Read every value below as a machine-learned estimate of what the stated method would give, not as a calculation or measurement. Some random noise has been added.

If you need the neutral-pair binding energy (positive when the pair is more stable than its separate neutral parts) for an extra Au atom between lattice sites and Zr at a site normally held by Ca in adjacent positions in the CaF2 (Fm-3m) lattice, estimated HSE06 gives 4.5 eV.
In the estimated HSE06 description of substitutional Sc on the Si site adjacent to Sr on the Ge sublattice in SiGe, ordered as zinc blende (the real alloy is random), the neutral-pair binding energy (positive when the pair is more stable than its separate neutral parts) is 2.5 eV.
Note that the estimated r2SCAN+rVV10 work of separation (relaxed, with the impurity staying on whichever surface gives the lower energy) for Cu(111) in contact with orthorhombic perovskite-type NaTaO3(010) across an interface containing F at 0.73 monolayer coverage (remark: this method failed a lab check: a work of adhesion's change between two substrates) is 1.1 J/m².
The predicted segregation energy (dopant energy at the best interface site minus that inside the semiconductor) for the IrGe/Ge(110) interface with the Ag_i defect (remark: an idealized interface), using estimated r2SCAN, is about -2.26 eV.
